Surrogate-model predictions

crystal  symmetry  case  method  remark  result
wurtzite GaN  -  Ga vacancy beside Na in place of one Ga atom  estimated HSE06  -  energy gain upon Na_Ga(-2) + v_Ga(0) → Na_Ga–v_Ga(-2) 0.69 eV
silicon  -  extra, interstitial nickel atom beside oxygen substituting for silicon  surrogate HSE06  -  binding energy for E_F pinned at the valence band's top 0.46 eV
wurtzite AlN  -  substitutional Li on the Al sublattice paired with Re substituting for Al  ML-estimated HSE06  -  binding energy in the neutral charge state 4.94 eV
c-BN  -  one C atom in place of a host N atom next to the F_N substitutional defect  ML-predicted HSE06  -  defect-pair binding energy for C_N(-1) + F_N(+2) → C_N–F_N(+1) 1.95 eV
monoclinic HfO2  P21/c  F on O's site next to interstitial vanadium (V, which isn't a vacancy)  surrogate HSE  -  E_bind for (F(O)–vanadium(i))× from F(O)• + vanadium(i)′ (positive means attraction) 0.49 eV
bixbyite In2O3  -  Si on the In site next to a N atom at an interstitial site  ML-predicted HSE06  -  neutral binding energy 1.76 eV
HfSiO4  -  Ta in interstitial configuration carrying total charge +1, zircon-type  ML-predicted r2SCAN  -  hopping barrier for long-range diffusion 0.66 eV
4H-SiC  P63mc  Be on C's site next to S on C's site  ML-predicted HSE06  -  neutral binding energy 5.04 eV
zinc-blende GaAs  F-43m  single S atom replacing As as a nearest neighbour of F occupying one As site  surrogate HSE06  -  binding energy in the neutral charge state 0.55 eV
cuprite Cu2O  -  Na occupying one Cu site adjacent to the Ca-on-Cu substitution  surrogate HSE06  -  binding energy (positive if they attract) (Fermi level at mid-gap) 0.19 eV
β-Si3N4  P63/m  Be_Si substitution next to oxygen substituting for nitrogen  ML-estimated HSE06  -  neutral-state association energy 5.22 eV
alpha-Al2O3  R-3c  P occupying one O site paired with substitutional Ga on the O site at nearest-neighbour distance  ML-estimated HSE06  shallow levels aren't counted  E(+2/+1) − E_VBM 3.32 eV
Hf0.5Zr0.5O2 in hafnia's polar orthorhombic form, with Hf and Zr in alternate (001) planes  -  Ba_Hf-Ta_Zr complex  ML-HSE06  -  complex binding energy for total charge -1 0.52 eV
rock-salt MgO  -  K_Mg-C_i pair  ML-predicted HSE06  shallow levels aren't counted  transition level above valence band (+1/0) 2.85 eV
WC-type TaN  -  vacancy-assisted As on Ta sites (with V_Ta)  ML-estimated r2SCAN  -  migration barrier 3.17 eV
bulk 2H-WS2  -  Si on W's site next to interstitial F  estimated HSE06  -  association energy for Si_W(0) + F_i(-1) → Si_W–F_i(-1) 0.38 eV
A-La2O3  -  Ca_La substitution paired with interstitial Na  ML-predicted HSE06  -  pair binding energy (Ca_La(-1) + Na_i(0) → Ca_La–Na_i(-1)) 0.27 eV
ZnTe  F-43m  nearest-neighbor pair of O on the Te site and Na substituting for Zn  surrogate HSE06  -  complex binding energy with E_F at the conduction band's bottom 0.85 eV
CuAu-I ordered InGaAs2  -  Al on the Ga site next to interstitial C, an ordered alloy  estimated HSE06  -  binding energy at E_F = the valence band's top 0.21 eV
bixbyite Sc2O3  -  Lu on Sc's site next to interstitial Ni  ML-HSE06  -  defect-pair binding energy for Lu_Sc(0) + Ni_i(0) → Lu_Sc–Ni_i(0) 0.11 eV
monoclinic ZrO2  P21/c  N at an interstitial site and Li on the Zr sublattice on neighbouring sites  estimated HSE06  -  binding energy (positive if they attract) (Fermi level at the conduction band's bottom) -0.95 eV
rutile SnO2  P42/mnm  calcium at a tin site next to lanthanum in place of one tin atom  surrogate HSE06  -  energy gain upon Ca_Sn(0) + La_Sn(+1) → Ca_Sn–La_Sn(+1) 1.66 eV
α-quartz GeO2  P3121  substitutional Be on the Ge site in the first coordination shell of the Ti-on-Ge substitution  ML-predicted HSE06  -  binding energy with pair and constituents neutral 0.46 eV
crystalline InGaZnO4, with Ga and Zn ordered in rows  -  substitutional Al on the Zn site next to one B atom in place of a host In atom  surrogate HSE06  -  neutral binding energy 0.13 eV
wurtzite BeO  P63mc  substitutional lanthanum on the beryllium sublattice paired with a Mo_Be substitution  ML-estimated HSE06  -  complex binding energy with E_F at the valence band's top -1.45 eV
α-quartz SiO2  -  interstitial Be atom adjacent to one Zr atom in place of a host Si atom  ML-HSE06  shallow levels aren't counted  transition level above valence band (+2/+1) 4.72 eV
beta-Ga2O3  -  nearest-neighbour pair of the La_Ga substitutional defect and a single C interstitial  ML-estimated HSE06  shallow levels aren't counted  transition level for +2/+1 relative to the VBM 2.36 eV
GaSb  -  interstitial B [-1], zinc-blende  ML-estimated r2SCAN  -  migration barrier 0.6 eV
bixbyite Y2O3  -  carbon atom at an interstitial site next to a Cl_i interstitial  ML-predicted HSE06  shallow levels aren't counted  -1/-3 thermodynamic level (from VBM) 4.18 eV
diamond  -  nearest-neighbour pair of an interstitial C atom and an extra Mn atom between lattice sites  ML-HSE06  shallow levels aren't counted  transition level above valence band (+2/+1) 0.64 eV
rhombohedral perovskite LaAlO3  -  Ti_La substitutional defect with the Ge_Al substitutional defect as its nearest neighbour  estimated HSE06  shallow levels aren't counted  distance of the +1/0 level below the conduction band 0.92 eV
sinoite (Si2N2O)  -  Ga on Si's site next to Mg on Si's site  ML-HSE06  shallow levels aren't counted  location of ε(-2/-3) above the valence band edge 3.23 eV